Estimated by a model fitted to DFT

When interstitial Fe next to interstitial O in diamond cubic Si (Fd-3m) is calculated with ML-HSE06, the binding energy Eb (Fermi level in the middle of the gap, energy cost of separating the pair) is 0.44 eV.
When Si on Ga's site next to interstitial Cr in wurtzite GaN (P63mc) is calculated with estimated HSE06, the binding energy Eb ((Si_Ga-Cr_i)^{4+} formed from Si_Ga^{1+} + Cr_i^{3+}, energy cost of separating the pair) is -1.49 eV.
We ran estimated HSE06 on the As_O–Fe_Ga complex in monoclinic Ga2O3 and found that its binding energy Eb (Fermi level in the middle of the gap, energy cost of separating the pair) is 0.34 eV.
We ran estimated HSE06 on Hf on Al's site next to In on Al's site in α-Al2O3 (R-3c) and found that its binding energy Eb ((Hf_Al-In_Al)^{1-} formed from Hf_Al^{1-} + In_Al^{0}, energy cost of separating the pair) is 1.48 eV.
We ran ML-estimated HSE06 on the Ca_Al–In_Al complex in w-AlN and found that its binding energy Eb ((Ca_Al-In_Al)^{1-} formed from Ca_Al^{1-} + In_Al^{0}, energy cost of separating the pair) is -0.1 eV.
When Ca on Si's site next to Sn on Si's site in α-quartz SiO2 (P3221) is calculated with estimated HSE06, the binding energy Eb ((Ca_Si-Sn_Si)^{1+} formed from Ca_Si^{1+} + Sn_Si^{0}, energy cost of separating the pair) is 0.55 eV.
When the Fe_Hf–W_Hf complex in m-HfO2 is calculated with ML-HSE06, the binding energy Eb ((Fe_Hf-W_Hf)^{1-} formed from Fe_Hf^{2-} + W_Hf^{1+}, energy cost of separating the pair) is 0.64 eV.
We ran ML-estimated HSE06 on the Mg_In–Cl_i complex in zinc-blende InP and found that its binding energy Eb ((Mg_In-Cl_i)^{0} formed from Mg_In^{1-} + Cl_i^{1+}, energy cost of separating the pair) is 0.83 eV.
When interstitial Co next to interstitial Na in hexagonal La2O3 (P-3m1) is calculated with ML-estimated HSE06, the binding energy Eb ((Co_i-Na_i)^{0} formed from Co_i^{1-} + Na_i^{1+}, energy cost of separating the pair) is 0.39 eV.
We ran ML-HSE06 on the As_Si–Be_i complex in zinc-blende SiGe (alloy with ordered site occupancy) and found that its binding energy Eb (neutral pair from neutral constituents, energy cost of separating the pair) is 0.16 eV.
We ran estimated HSE06 on the Ga_Zr–Ge_Zr complex in HfZrO4 (Pc, #7) (alloy with ordered site occupancy) and found that its binding energy Eb (neutral pair from neutral constituents, energy cost of separating the pair) is 0.4 eV.
When the C_O–Na_i complex in monoclinic ZrO2 (P21/c, #14) is calculated with surrogate HSE06, the binding energy Eb (neutral pair from neutral constituents, energy cost of separating the pair) is 2.58 eV.